Machine-learning estimates, not calculations

Within estimated r²SCAN+rVV10, the fcc Cu(110)/rhombohedral PrAlO3(11-20) interface (remark: this method failed a lab check: work of separation) is found to have a work per unit area to separate the interface into two free surfaces of 1.26 J m⁻².